# Properties predicted by machine learning for known or invented materials

Formula & Symmetry & System & Functional & Remark & Result \\
\hline
Zn2In2Re4MoO22 & P4/m & (110) surface, from the bulk band edges & ML-r2SCAN meta-GGA & - & IP 8.80 eV \\
bilayer WAg2S4 & - & - & ML-r²SCAN+rVV10 & this method failed a lab check & work of separation W$_{sep}$ 0.235 J/m2 \\
In$_2$AsP(110) covered by La$_2$Ni$_3$ & - & - & ML-r2SCAN meta-GGA & - & specific interface energy γ$_i$ -2.01 J/m2 \\
Mg2Pd4SnSb & R-3m & - & ML-r2SCAN meta-GGA & - & plasma frequency ω$_p$ 5.79 eV \\
orthorhombic Ni$_2$Pd & Pnma, no. 62 & - & ML-r2SCAN meta-GGA & - & bulk modulus B 194 GPa \\
monoclinic Hg$_4$Fe$_3$S$_7$ & Cm, no. 8 & - & ML-r2SCAN meta-GGA & - & bulk modulus B 48.3 GPa \\
rhombohedral Tl$_3$LiMnCl$_6$ & R$\bar{3}$c, no. 167 & - & ML-r²SCAN+U+rVV10 & - & effective mass of electrons 1.12 m0 \\
In3Mn on amorphous Al2O3 & - & - & ML-r2SCAN meta-GGA & a learned potential made the glass & unrelaxed interfacial separation energy per unit area 0.42 J/m2 \\
Ta$_3$Ca deposited on amorphous HfO$_2$ & - & - & ML-r2SCAN meta-GGA & a learned potential made the glass & unrelaxed interfacial separation energy per unit area 2.67 J/m2 \\
trigonal MgTa$_4$C$_2$SN$_4$ & P$\bar{3}$m1, no. 164 & - & ML-r2SCAN meta-GGA & - & hole mass 0.71 m0 \\
tetragonal MgMn$_2$Pt$_3$ & P4/mmm, no. 123 & - & ML-r2SCAN meta-GGA & - & plasma frequency ω$_p$ 3.76 eV \\
SrICl & Pnma & (001) surface & ML-r²SCAN+rVV10 & - & specific surface energy 0.34 J/m2 \\
Ta$_2$C(01$\bar{1}$2)/Ir(111) interface & - & - & ML-r²SCAN+rVV10 & this method failed a lab check & W$_{sep}$ 4.75 J/m2 \\
monoclinic ZnNb$_6$N$_4$ (10$\bar{1}$) surface & C2/m, no. 12 & - & an ML model of the study of adsorption in HSE06 (starting from r²SCAN's structures) & - & adsorption energy E$_{ads}$ of O at the HSE06 level -1.95 eV \\
LaSnBi8Se4 & R3m & - & ML-r²SCAN+rVV10 & - & estimated electronic band gap 0.00 eV \\
Ca2URhO6 & P21/c & - & ML-HSE06 hybrid DFT & - & estimated electronic band gap 2.54 eV \\
LiBaZrSbO6 & F-43m & (311) surface & ML-r2SCAN meta-GGA & - & specific surface energy 1.30 J/m2 \\
β-AlIn$_x$Ga$_{1-x}$O$_3$ (x = 0.25)–β-Al$_{1.25}$In$_{0.25}$Ga$_{0.5}$O$_3$ heterointerface grown on β-AlIn$_{0.25}$Ga$_{0.75}$O$_3$(001) & - & - & an ML model of a dielectric-dependent hybrid+SOC & this method failed a lab check & valence band offset (β-AlIn$_{0.25}$Ga$_{0.75}$O$_3$ relative to β-Al$_{1.25}$In$_{0.25}$Ga$_{0.5}$O$_3$) 0.08 eV \\
rhombohedral NaC$_6$ & R3m, no. 160 & point defect V$_{Na}^{0}$, Na-rich & ML-r2SCAN meta-GGA & - & E$_{form}$ 0.64 eV \\
4H-SiC(0001) covered by RhPb$_2$ & - & - & ML-r²SCAN with HSE06 band edges & this method failed a lab check & φ$_{Bn}$ 1.37 eV \\
monoclinic niobium pentoxide & C2/c, no. 15 & point defect C$_{i}$ & an ML model of the study of a defect (r²SCAN, against HSE06's band edges, with one trapped carrier's self-interaction removed) & further charges may be stable & defect formation energy E$_f$ (E$_F$ at midgap, most favorable chemical potentials) -1.40 eV \\
trigonal Ba$_5$Nb$_3$O$_{13}$ & P$\bar{3}$, no. 147 & point defect Li$_{i}$ & an ML model of the study of a defect (r²SCAN, against HSE06's band edges) & further charges may be stable & defect formation energy E$_f$ (E$_F$ at midgap, most favorable chemical potentials) -0.21 eV \\
Li-ended LiAlO$_2$(101)/CuPd(110) interface & - & - & ML-r²SCAN+rVV10 & this method failed a lab check & W$_{sep}$ 0.77 J/m2 \\
monoclinic ZrInW$_3$F$_{13}$ & Cc, no. 9 & - & ML-r2SCAN meta-GGA & without LO-TO splitting & ω$_{max}$(Γ) 631 cm^-1 \\
tetragonal Y$_5$Al$_3$ & I4/mcm, no. 140 & point defect V$_{Al}^{0}$, Al-rich & ML-r2SCAN meta-GGA & - & E$_{form}$ 1.89 eV \\
triclinic KCu$_7$S$_4$ & P1, no. 1 & - & ML-r2SCAN meta-GGA & - & bulk modulus B 50.7 GPa \\
tetragonal ordered CdTe$_{0.5}$Se$_{0.5}$ & P$\bar{4}$m2, no. 115 & point defect F$_{Te}$ & ML-HSE06 hybrid DFT & further charges may be stable & (+/0) CTL above the VBM 1.34 eV \\
hexagonal Cd$_3$In$_4$Se$_9$ (10$\bar{1}$1) surface & P6$_3$, no. 173 & - & an ML model of the study of adsorption in HSE06+D4 (starting from r²SCAN+rVV10's structures) & - & H adsorption energy (HSE06+D4) 0.43 eV \\
bilayer CaBr2O4 & - & - & ML-r²SCAN+rVV10 & this method failed a lab check & work of separation W$_{sep}$ 0.364 J/m2 \\
hexagonal barium manganite (10$\bar{1}$0) surface & P6$_3$/mmc, no. 194 & from the bulk band edges & ML-r²SCAN+U & - & IP 4.51 eV \\
hexagonal MnGe$_5$ & P$\bar{6}$2m, no. 189 & point defect V$_{Mn}^{0}$, Mn-rich & ML-r2SCAN meta-GGA & - & E$_{form}$ 0.88 eV \\
BaMg2GaGe & P4/m & - & ML-r2SCAN meta-GGA & - & plasma frequency ω$_p$ 3.50 eV \\